Estimates, from a fitted model

Columns: ML-estimated Debye θ [kelvin]; ML-estimated thermal conductivity [W/(m K)]; ML-estimated formation enthalpy per atom [eV/atom]
V3P: 546 9.5 -0.70
BaSi2As2: 305 3.10 -0.61
Y4Cr3Br3O9: 370 2.90 -2.99
SrYWO (P4/nmm): 238 4.11 -1.37
KHC4Br2O4: 196 1.68 -0.80
LuFe0.37Cr2.63: 339 6.4 0.02
Co0.07Ni0.93S2: 419 5.1 -0.43
GdTiIn: 257 7.0 -0.44